Output of a DFT surrogate (not first-principles results).

Within ML-r²SCAN+rVV10, Sr2NiPt (space group R3m) is found to have an interband ε_2 at 2 eV of 9.8.
Ti6Sn2Si (space group P-62m) was studied in ML-DFT (r2SCAN), where its interband ε_2 at 2 eV equals 14.1.
Cu4CoS4 (space group I-42m) was studied in ML-DFT (r2SCAN), where its interband ε_2 at 2 eV equals 10.4.
LaSnN (space group P4/nmm) was studied in ML-DFT (r2SCAN), where its interband ε_2 at 2 eV equals 6.34.
Sc5Co2 (space group I4/mmm) was studied in ML-DFT (r2SCAN), where its interband ε_2 at 2 eV equals 16.5.
Ba2Ir2MgSi (space group P4mm) was studied in ML-DFT (r2SCAN), where its interband ε_2 at 2 eV equals 11.5.
Within ML-DFT (r2SCAN), CaAlZn3In (space group P-3m1) is found to have an interband ε_2 at 2 eV of 28.3.
Within ML-DFT (r2SCAN), Zr2W4Si3C3 (space group C2/c) is found to have an interband ε_2 at 2 eV of 20.9.
Within ML-DFT (r2SCAN), Ba3RhTi2Si9 (space group P-3m1) is found to have an interband ε_2 at 2 eV of 21.6.
Within ML-DFT (r2SCAN), Ca5Pd4 (space group C2/m) is found to have an interband ε_2 at 2 eV of 9.6.
ordered Hf0.75Ti0.25Al2 (space group R3m) was studied in ML-DFT (r2SCAN), where its interband ε_2 at 2 eV equals 31.3.
Within ML-DFT (r2SCAN), Ba42Ag7Pt16AuC6 (space group Pmm2) is found to have an interband ε_2 at 2 eV of 8.2.
Within ML-DFT (r2SCAN), MgAg12Y6 (space group R-3) is found to have an interband ε_2 at 2 eV of 11.0.
Within ML-r²SCAN+rVV10, Sr3LaY3Ge8 (space group P-62m) is found to have an interband ε_2 at 2 eV of 15.4.
Ag2Zn2Ga (space group C2/m) was studied in ML-DFT (r2SCAN), where its interband ε_2 at 2 eV equals 21.1.
La3Hf33V3N41 (space group Cmce) was studied in ML-DFT (r2SCAN), where its interband ε_2 at 2 eV equals 8.9.
Sc2MnCa3 (space group P4/mmm) was studied in ML-DFT (r2SCAN), where its interband ε_2 at 2 eV equals 8.4.
Within ML-DFT (r2SCAN), Cs2Hg7 (space group P-3m1) is found to have an interband ε_2 at 2 eV of 5.75.
Within ML-DFT (r2SCAN), Nb2Cu4Si2W3 (space group P4/m) is found to have an interband ε_2 at 2 eV of 24.3.
Within ML-DFT (r2SCAN), YPt2CuAl (space group I-4m2) is found to have an interband ε_2 at 2 eV of 12.1.
Within ML-DFT (r2SCAN), InTa3Se2 (space group P4/mmm) is found to have an interband ε_2 at 2 eV of 16.5.
Within ML-DFT (r2SCAN), La2IrRh3Zn4 (space group P-4m2) is found to have an interband ε_2 at 2 eV of 22.9.
La8CoRh2Pt (space group P2/m) was studied in ML-DFT (r2SCAN), where its interband ε_2 at 2 eV equals 15.8.
TiSb7 (space group Pm-3m) was studied in ML-DFT (r2SCAN), where its interband ε_2 at 2 eV equals 31.2.
Within ML-DFT (r2SCAN), Sr2Au4CuGa3 (space group P-4m2) is found to have an interband ε_2 at 2 eV of 15.6.
Ba2NiBiN (space group P4/mmm) was studied in ML-r²SCAN+rVV10, where its interband ε_2 at 2 eV equals 5.07.
Pr2Ru12P7 (space group P-6) was studied in ML-DFT (r2SCAN), where its interband ε_2 at 2 eV equals 24.4.
La2Pd3Cu (space group P63/mmc) was studied in ML-DFT (r2SCAN), where its interband ε_2 at 2 eV equals 20.2.
HfZr6Al (space group P4/mmm) was studied in ML-DFT (r2SCAN), where its interband ε_2 at 2 eV equals 20.3.
Within ML-DFT (r2SCAN), BiPdGa2Sn (space group Imm2) is found to have an interband ε_2 at 2 eV of 29.2.
Within ML-DFT (r2SCAN), Sr2AuAlGe2 (space group P-6m2) is found to have an interband ε_2 at 2 eV of 17.5.
Within ML-DFT (r2SCAN), Ni3InO2 (space group P3m1) is found to have an interband ε_2 at 2 eV of 10.7.